Estimates from a network trained on simulations for materials that may not exist (not first-principles results)

[ML-r2SCAN+rVV10] orthorhombic Zn2SnO4(100) [spinel (110)] covered by hexagonal FeSn(10-10) (remark: this method failed a lab check): interfacial work of separation = 1.70 J/m^2
[ML-r2SCAN+rVV10] amorphous Si61Na39 oxide (remark: a learned potential made the glass): elastic modulus (E) = 50.7 GPa
[ML-r2SCAN+U and HSE06] Li2MnNiWF9 in C2/c, no. 15: ε(0) = 6.8
[ML-r2SCAN with HSE06's shift] amorphous Si60In22Ge18 oxide (remark: a learned potential made the glass; this method failed a lab check): estimated band gap energy by the Tauc method = 4.45 eV
[ML-r2SCAN+rVV10] Hf2GaSbZn2 in P-4m2: estimated VBM–CBM gap = 0.00 eV
[ML-r2SCAN+rVV10] a-Si6Sb4Te52Se38 (remark: a learned potential made the glass): material density = 5.06 g/cm3
[ML-DFT-r2SCAN] Y4Mg3Co in P4/mmm, no. 123, paired Mg-on-Co and Co-on-Mg antisites, charge: 0: energy cost of swapping two nearby atoms = 0.40 eV
[ML-HSE06 + SOC] GaSb0.625P0.375/MgS (substrate: GaAs(001)) (remark: this method failed a lab check): valence band lineup (GaP0.375Sb0.625 measured from MgS) = 2.54 eV